These calculated values have been blurred a little, so none is exact

When a defect pair of H at an interstitial site and a P-on-Si substitution in zircon-type hafnium orthosilicate is calculated with approximate HSE06 (remark: some electrons of P_Si–H_i(-4) may be the host's own; some electrons of P_Si(-3) may be the host's own), the pairing energy (P_Si (q = -3) + Hᵢ (q = -1) -> (P_Si-Hᵢ) (q = -4), positive if bound) is 0.15 eV.
We ran approximate HSE06 on a defect pair of a Sn-on-Ga substitution and a Ca-on-Ga substitution in monoclinic gallium(III) oxide and found that its pairing energy (neutral pair from neutral constituents, positive if bound) is 3.87 eV.
When a defect pair of a F-on-O substitution and an Al-on-Ti substitution in tetragonal STO is calculated with approximate HSE06 (remark: sensitive to the host's soft mode; the perfect host can distort, which the reference lacks), the pairing energy (Fermi level at the host's own trapped hole's level, positive if bound) is 0.17 eV.
We ran approximate HSE06 on a defect pair of N at an interstitial site and a F-on-O substitution in monoclinic hafnia (remark: F_O–N_i can rearrange into a lower defect; N_i can rearrange into a lower defect) and found that its pairing energy (F_O (q = +1) + Nᵢ (q = +2) -> (F_O-Nᵢ) (q = +3), positive if bound) is 0.27 eV.